Surrogate-model predictions

cubic diamond (C), O substituting for C next to La on the C sublattice / surrogate HSE06 (remark: shallow levels aren't counted) / +2/+1 transition level relative to the CBM (downward) 4.92 eV
2H-WSe2 [P63/mmc], interstitial N atom directly beside substitutional S on the Se site / ML-estimated HSE06 (remark: shallow levels aren't counted) / CBM-referenced depth of ε(+2/+1) 1.35 eV
hexagonal GaN, Mn_i defect and the O-on-N substitution side by side / surrogate HSE06 (remark: shallow levels aren't counted) / depth of the +2/+1 level below the CBM 1.61 eV
α-Al2O3, Zr_Al substitutional defect directly beside In at a site normally held by Al / ML-estimated HSE06 (remark: shallow levels aren't counted) / ε(-2/-3) measured down from the conduction band edge 0.12 eV
3C-SiC, nearest-neighbor pair of Zn in place of one C atom and P substituting for C / surrogate HSE06 (remark: shallow levels aren't counted) / transition level below conduction band (+1/0) 1.46 eV
2H-MoS2, single Cu atom replacing Mo with the S monovacancy as its nearest neighbour / ML-estimated HSE06 (remark: shallow levels aren't counted) / transition level below conduction band (0/-1) 1.14 eV
monoclinic ZrO2 [P21/c], nearest-neighbor pair of Si on the Zr site and substitutional Re on the Zr sublattice / surrogate HSE06 (remark: shallow levels aren't counted) / energy of the +1/0 transition below the conduction band bottom 1.37 eV
β-Ga2O3, Re occupying one Ga site with Ba substituting for Ga as its nearest neighbour / ML-estimated HSE06 (remark: shallow levels aren't counted) / CBM-referenced depth of ε(+2/+1) 2.36 eV
bixbyite In2O3 [Ia-3], Al on In's site next to Sr on In's site / ML-estimated HSE06 (remark: shallow levels aren't counted) / ε(+1/0) measured down from the conduction band edge 2.09 eV
rutile SnO2 [P42/mnm], As_O-Fe_i complex / surrogate HSE06 (remark: shallow levels aren't counted) / +1/0 level below the conduction band minimum 0.32 eV
α-quartz SiO2, extra Li atom between lattice sites next to a vacant O site / ML-predicted HSE06 (remark: shallow levels aren't counted) / depth of the +1/0 level below the CBM 1.87 eV
monoclinic HfO2, 1NN complex of N on the O sublattice with N occupying one O site / surrogate HSE06 (remark: shallow levels aren't counted) / transition level below conduction band (+2/+1) 3.28 eV
wurtzite AlN [P63mc], H at an interstitial site paired with an extra O atom between lattice sites at nearest-neighbour distance / surrogate HSE06 (remark: shallow levels aren't counted) / transition level below conduction band (-1/-3) 0.82 eV